# ML estimates for materials that may not exist (not first-principles results)

Co3Ba on amorphous HfSiO4
functional: ML-DFT-r2SCAN
remark: a learned potential made the glass
unrelaxed work of adhesion: 1.67 J/m^2

largely disordered Zr3Ni on amorphous HfO2
functional: ML-DFT-r2SCAN
remark: a learned potential made the glass
unrelaxed work of adhesion: 3.86 J/m^2

VPt/a-ZrO2 gate stack
functional: ML-DFT-r2SCAN
remark: a learned potential made the glass
unrelaxed work of adhesion: 3.09 J/m^2

PdMo on amorphous Al2O3
functional: ML-DFT-r2SCAN
remark: a learned potential made the glass
unrelaxed work of adhesion: 1.31 J/m^2

Sr3Au on amorphous SiO2
functional: ML-DFT-r2SCAN
remark: a learned potential made the glass
unrelaxed work of adhesion: 2.56 J/m^2

crystalline HfNi on amorphous Al2O3 with 2 O/nm² between them
functional: ML-DFT-r2SCAN
remark: a learned potential made the glass
unrelaxed work of adhesion: 3.62 J/m^2

PbSc3 on amorphous HfO2
functional: ML-DFT-r2SCAN
remark: a learned potential made the glass
unrelaxed work of adhesion: 3.38 J/m^2

crystalline W3Cr/a-HfO2 gate stack, interfacial oxygen 2 nm⁻²
functional: ML-DFT-r2SCAN
remark: a learned potential made the glass
unrelaxed work of adhesion: 2.94 J/m^2

V3Ga/a-ZrO2 gate stack
functional: ML-DFT-r2SCAN
remark: a learned potential made the glass
unrelaxed work of adhesion: 2.51 J/m^2

Sb3Ta/a-HfSiO4 gate stack, interfacial oxygen 7 nm⁻²
functional: ML-DFT-r2SCAN
remark: a learned potential made the glass
unrelaxed work of adhesion: 1.36 J/m^2

CrPt on amorphous ZrO2 with 2 O/nm² between them
functional: ML-DFT-r2SCAN
remark: a learned potential made the glass
unrelaxed work of adhesion: 3.02 J/m^2

NbZr on amorphous ZrO2
functional: ML-DFT-r2SCAN
remark: a learned potential made the glass
unrelaxed work of adhesion: 3.92 J/m^2